Approximate values from a learned model for materials that may not exist

When B1 In1 Os2 (space group Cmcm) is calculated with ML-r²SCAN, the ωp is 4.18 eV. We ran ML-r²SCAN on Au1 Ca2 Pt1 Y1 (space group P-3m1) and found that its ωp is 3.37 eV. We ran ML-r2SCAN+rVV10, from the Fermi surface on Ca1 Ru2 Si2 (space group I4/mmm) and found that its directionally averaged Drude plasma energy is 3.28 eV. We ran ML-r²SCAN on Heusler Co2HfGa and found that its ωp is 4.00 eV. We ran ML-r²SCAN on Au5 Pd10 Zr1 (space group R-3m) and found that its ωp is 3.93 eV. When Mo1 Ru3 Zr4 (space group P4/mmm) is calculated with ML-r²SCAN, the ωp is 4.85 eV. We ran ML-r²SCAN on Co1 Os1 Sn1 Zn1 (space group R3m) and found that its plasma energy ħω_p (r2SCAN) is 3.83 eV. When Fe2IrCu (space group Cmmm) is calculated with ML-r²SCAN, the ωp is 5.33 eV. When AgAu3Sn2 (space group Cmcm) is calculated with ML-r²SCAN, the ωp is 5.64 eV. We ran ML-r²SCAN on Co3 Cu1 Hf4 (space group Pmm2) and found that its ωp is 2.56 eV. We ran ML-r²SCAN on Bi1 Ti2 W1 (space group Cmmm) and found that its ωp is 3.96 eV. When F5 Hg2 U1 (space group I4/mmm) is calculated with ML-r2SCAN+rVV10, the ωp is 3.71 eV. When Co1 La12 Mo4 Pt2 Sr1 (space group P-31c) is calculated with ML-r²SCAN, the ωp is 2.00 eV. We ran ML-r²SCAN on Mo1 Rh1 S2 (space group I-4m2) and found that its ωp is 3.46 eV. We ran ML-r2SCAN, from the Fermi surface on In1 Mn2 Pt5 (space group Pbam) and found that its directionally averaged Drude plasma energy is 3.81 eV. When Cu11 Si4 Y3 (space group Pmma) is calculated with ML-r²SCAN, the ωp is 3.38 eV. When Ta1 Te2 (space group P6_3/mmc) is calculated with ML-r2SCAN+rVV10, the ωp is 2.01 eV. We ran ML-r²SCAN on Rh1 Ru1 Sn1 Zn1 (space group F-43m) and found that its ωp is 5.66 eV. We ran ML-r²SCAN on Pd2 Zn13 (space group P-1) and found that its ωp is 6.29 eV. We ran ML-r²SCAN on Ni2CoAl (space group I4/mmm) and found that its ωp is 5.64 eV. We ran ML-r²SCAN on La2MgNi (space group P4/mmm) and found that its ωp is 4.04 eV. When B2 C2 N6 Rh4 Y3 Zr3 (space group Cm) is calculated with ML-r2SCAN, from the Fermi surface, the directionally averaged Drude plasma energy is 3.26 eV. We ran ML-r²SCAN on Ge1 N2 Sc1 Si1 (space group Immm) and found that its ωp is 4.83 eV. We ran ML-r²SCAN on B2 Co5 Ir2 Zn1 (space group P4/mbm) and found that its ωp is 2.96 eV.